Machine-learning estimates for real and hypothetical materials (not first-principles results).

Q: What does an ML model of the study of adsorption in HSE06 (starting from r2SCAN's structures) give for the Ca<sub>3</sub>MgSn<sub>3</sub> (110) surface in C2/m, monoclinic?
A: The adsorption energy of HCOO by HSE06 is -3.02 eV.

Q: What does ML-r2SCAN+rVV10 give for AgCl<sub>6</sub>CsTc in P-31c, trigonal (remark: without LO-TO splitting)?
A: The highest zone-center phonon frequency is 340 cm-1.

Q: What does ML-r2SCAN+rVV10 with HSE06 band edges give for cubic Ca<sub>3</sub>SnO(100) on top of cubic Cu<sub>3</sub>TaS<sub>4</sub>(100)?
A: The valence offset (film less substrate) is 3.00 eV.

Q: What does ML-HSE give for AgLa<sub>2</sub>NbO<sub>6</sub> in P2<sub>1</sub>/c, monoclinic?
A: The electronic permittivity is 4.60.

Task: estimate the ML-HSE result for BaF2·12H2O in P21/c.
Answer: predicted band gap 7.09 eV

Task: estimate the ML-r2SCAN with HSE06 band edges result for a carbon dopant on a nitrogen site (C<sub>N</sub>) in Li<sub>8</sub>N<sub>2</sub>Se in I4<sub>1</sub>md, tetragonal (in the growth limit that most favours this defect) (remark: further charges may be stable).
Answer: formation energy with Fermi level in mid gap 2.06 eV

Task: estimate the ML-r²SCAN result for a dilute Ga solute in Nb in Im-3m.
Answer: heat of solution from its element -0.79 eV

Q: What does ML-r2SCAN+rVV10 with HSE06 band edges give for hexagonal GaN(11-20) on top of tetragonal CuInS<sub>2</sub>(110)?
A: The valence offset (film less substrate) is -1.09 eV.

Q: What does ML-r²SCAN give for P<sub>3</sub>TaZn<sub>2</sub> in Cmc2<sub>1</sub>, orthorhombic?
A: The electronic permittivity by r2SCAN is 11.2.

Task: estimate the ML-r²SCAN result for the interface between largely disordered CdSc and ZrO<sub>2</sub>, with 4.5 O/nm² at the interface (remark: a learned potential made the glass; this method failed a lab check).
Answer: effective work function 3.46 eV

Task: estimate the ML-r2SCAN+rVV10 result for Rb2LiVS4 in Fddd.
Answer: shear modulus 8.7 GPa

Task: estimate the ML-r²SCAN result for the tantalum nitride (20-23) surface in P6<sub>3</sub>/mmc, hexagonal.
Answer: work function 3.80 eV

Q: What does ML-r²SCAN give for AlGaMn in Amm2, orthorhombic?
A: The predicted band gap is 0.00 eV.

Task: estimate the ML-r²SCAN result for a dilute Te dopant in germanium in I4<sub>1</sub>/amd, tetragonal.
Answer: heat of solution from its element 0.63 eV

Task: estimate the ML-HSE result for the potassium trisulfide (100) surface in Pnma, orthorhombic (from the bulk band edges).
Answer: ionization energy 4.94 eV

Q: What does ML-HSE give for I<sub>14</sub>Mn<sub>4</sub>Pb<sub>2</sub>Sn in R-3m, rhombohedral?
A: The predicted band gap is 2.97 eV.